Machine-learning estimates, not calculations

SrHg(111)/Rb2O(111) interface by ML-estimated r2SCAN+rVV10 (remark: this method failed a lab check: work of separation) => work of separation W_sep 0.59 J/m²
cubic TaN(100)/Ba2SnO4(001) interface by ML-estimated r2SCAN+rVV10 (remark: this method failed a lab check: work of separation) => work of separation W_sep 0.81 J/m²
rutile-type SnO2(110)/TiAl(101) interface by ML-estimated r2SCAN+rVV10 (remark: this method failed a lab check: a work of adhesion's change between two substrates) => work of separation W_sep 2.87 J/m²
CaAg(010)/Ir3Si(101) interface by ML-estimated r2SCAN+rVV10 => work of separation W_sep 2.8 J/m²
I4/mmm In(110) on Ibam V6Si5(010) by ML-estimated r2SCAN+rVV10 => work of separation W_sep 2.15 J/m²
Pd(110)/RbIO3(11-20) interface by ML-estimated r2SCAN+rVV10 (remark: this method failed a lab check: work of separation) => work of separation W_sep 0.95 J/m²
Cu(100)/BaAgSb(10-12) interface by ML-estimated r2SCAN+rVV10 (remark: this method failed a lab check: work of separation) => work of separation W_sep 1.71 J/m²
CoSn2(110)/YPtSb(110) interface by ML-estimated r2SCAN+rVV10 (remark: this method failed a lab check: work of separation) => work of separation W_sep 1.74 J/m²
Cu(111)/Ni(100) interface by ML-estimated r2SCAN+rVV10 => work of separation W_sep 3.94 J/m²
Fd-3m C(111) on R-3m MgAl2Se4(0001) by ML-estimated r2SCAN+rVV10 => work of separation W_sep 2.16 J/m²
Ca(111)/YbIn(100) interface by ML-estimated r2SCAN+rVV10 => work of separation W_sep 1.89 J/m²
P4mm BaTiO3(110) on I-42d CaGeN2(110) by ML-estimated r2SCAN+rVV10 => work of separation W_sep 1.13 J/m²